According to ML-r2SCAN, a neutral O vacancy in CaHg2O2 in Cmc21 (O-rich) has a defect formation energy of 2.21 eV.